Compound	Symmetry	Case	Method	Remark	Result
CuPd(110) on Ta2C(01−11) (anti-CdI2 structure)	-	-	ML-r²SCAN+rVV10	this method failed a lab check	work of interfacial separation per unit area 3.81 J/m2
La(111) on top of Ta$_{3}$N$_{5}$(110)	-	-	ML-r²SCAN+rVV10	this method failed a lab check	work of interfacial separation per unit area 2.42 J/m2
Au$_{2}$NiFe	P4mm, no. 99	-	ML-r2SCAN meta-GGA	-	intrinsic resistivity at 300 K 5.4 μΩ-cm
Nb3Ni2Sn3N2	Immm	-	ML-r²SCAN+rVV10	-	bulk modulus K 141 GPa
lithium dysprosium tetraphosphate	Amm2, no. 38	-	ML-r²SCAN, quasi-harmonic to first order	-	average linear CTE at 300 K (r2SCAN) 6.5 10⁻⁶/K
Sn$_{4}$ZnCu$_{3}$Ca$_{2}$	P-4m2, no. 115	-	ML-r2SCAN meta-GGA	-	ħω_p 5.16 eV
K5BiS4	P21/m	(10-1) surface	ML-r2SCAN meta-GGA	-	surface energy 0.20 J/m2
C$_{5}$H$_{8}$N$_{10}$	P2$_{1}$, no. 4	-	ML-r2SCAN meta-GGA	-	total (electronic + ionic) dielectric constant 3.74
NH$_{4}$In$_{4}$FBr$_{4}$	P2$_{1}$/m, no. 11	-	ML-DD-RSH-CAM with spin-orbit coupling	-	predicted VBM–CBM gap 2.31 eV
GaN(000-1)–HfRh interface	-	-	ML-r2SCAN meta-GGA	-	specific interfacial energy 0.49 J/m2
amorphous Si68Fe28Ti4 oxide	-	-	ML-r²SCAN+rVV10	a learned potential made the glass	formation energy per atom -2.79 eV atom⁻¹
Sr$_{3}$O$_{5}$C	I4/mcm, no. 140	-	ML-r2SCAN meta-GGA	-	hole effective mass m$_{h}$* 1.75 m_0
W$_{3}$GeSi$_{5}$	P-4m2, no. 115	-	ML-r²SCAN, quasi-harmonic to first order	-	average linear CTE at 300 K (r2SCAN) 6.8 10⁻⁶/K
Hf3AuC	Cmcm	-	ML-r2SCAN meta-GGA	-	predicted VBM–CBM gap 0.00 eV
C5H4BrNO	Pna21	-	ML-r²SCAN and r²SCAN+rVV10	-	ε$_{inf}$ 3.04
a-B$_{2}$O$_{3}$–Al$_{2}$O$_{3}$–HfO$_{2}$ (51.7 mol% B$_{2}$O$_{3}$, 20.7 mol% Al$_{2}$O$_{3}$, 27.6 mol% HfO$_{2}$)	-	-	ML-r2SCAN meta-GGA	a learned potential made the glass	static relative permittivity ε$_{r}$ 6.64
LuGaO3	Pnma	-	ML-HSE06 hybrid DFT	-	total (electronic + ionic) dielectric constant 19.4
interface of In$_{0.3125}$Ga$_{0.6875}$As with In$_{0.125}$Al$_{0.875}$As$_{0.125}$P$_{0.875}$ grown on GaAs(110)	-	-	ML-HSE06 + spin-orbit coupling	this method failed a lab check	conduction-band edge of the second layer above that of the first layer 0.20 eV
cadmium gallium selenide	C222$_{1}$, no. 20	(310) face	ML-r²SCAN+rVV10	-	surface energy 0.58 J/m2
CaCu$_{2}$SiS$_{4}$	Pmn2$_{1}$, no. 31	-	ML-r2SCAN meta-GGA	-	α$_{V}$/3 at 300 K 11.2 10⁻⁶/K
Fm-3m AcH2(110) on Fm-3m NaI(110)	-	-	ML-r²SCAN+rVV10 with HSE06 band edges	this method failed a lab check	electron barrier height 0.56 eV
Zn$_{3}$PuYbLi$_{2}$F$_{17}$	P4/mmm, no. 123	-	ML-HSE06 hybrid DFT	-	predicted VBM–CBM gap 1.66 eV
a-Zr$_{39}$Nb$_{32}$Cu$_{15}$N$_{14}$ (at.%)	-	-	ML-r2SCAN meta-GGA	a learned potential made the glass	gravimetric density 7.30 g cm⁻³
PbMnO$_{4}$	Pmc2$_{1}$, no. 26	-	ML-r²SCAN+U, with HSE06's ε∞	-	total (electronic + ionic) dielectric constant 19.0